A fitted model's guesses for possibly hypothetical materials

When the MgS0.5Se0.4375Te0.0625/In0.5625Ga0.4375As0.0625P0.9375 interface on GaAs(001) is calculated with ML-HSE06 + spin-orbit coupling (remark: this method failed a lab check), the ΔE_v (first layer relative to the second layer) is -1.09 eV.

When Ti2NbAl [Pm] is calculated with ML-r2SCAN, the E_form is -0.25 eV/atom.

When the ZnSe/In0.375Al0.625As0.5P0.5 interface on GaAs(110) is calculated with ML-HSE06 + spin-orbit coupling (remark: this method failed a lab check), the ΔE_c (second layer relative to the first layer) is 0.10 eV.

We ran ML-r2SCAN on the (0001) surface of Ti3Si [P63/mmc] and found that its work function φ is 4.30 eV.

When the interface between CuSe2 and Ge(110) is calculated with ML-r2SCAN, the interface energy is 0.22 J m⁻².

We ran ML-r2SCAN+rVV10 on amorphous Sb63Se31S6 (remark: a learned potential made the glass) and found that its Young's modulus is 25.5 GPa.

We ran ML-HSE06 + spin-orbit coupling on In0.5625Al0.4375P/Si0.65625Ge0.34375 on Ge(110) (remark: this method failed a lab check) and found that its ΔE_v (first layer relative to the second layer) is -0.77 eV.

We ran ML-r2SCAN on monoclinic As2 Ba2 O7 (110) [C2/m, monoclinic] (from the bulk band edges) and found that its valence band maximum below the vacuum level is 5.86 eV.

When the point defect H(i) in rhombohedral Cd1 N3 O6 Tl1 [R3, rhombohedral] is calculated with ML-HSE06 (remark: further charges may be stable), the transition level ε(+1/0) measured from the VBM is 1.92 eV.

When the point defect Be(Al) in tetragonal Al1 In3 Sb4 [I-42m, tetragonal] is calculated with ML-HSE06 (remark: further charges may be stable), the transition level ε(0/-1) measured from the VBM is 0.01 eV.

We ran ML-r2SCAN+rVV10 on P4/mmm MnPt(001) on Fm-3m MgSe(100), fit 2 (remark: this method failed a lab check) and found that its work per unit area to separate the interface into two free surfaces is 1.26 J m⁻².

When the (321) surface of V5Sn2B [I4/mcm] is calculated with ML-r2SCAN, the work function φ is 4.21 eV.